Estimated by a model fitted to DFT

| crystal | functional | remark | work of separation [J/m²] |
|---|---|---|---|
| Ni(001) bonded to YAlO3(001) (orthorhombic perovskite type) | ML-estimated r2SCAN+rVV10 | this method failed a lab check: a work of adhesion's change between two substrates | 1.76 |